ML-r2SCAN+rVV10 predicts that ScVSeO3 [P-1] has a theoretical density of 4.21 g cm⁻³.